Machine-learning estimates, not calculations

3C-SiC, interstitial P atom in the -1 charge state
functional: surrogate r2SCAN
long-range migration barrier: 1.7 eV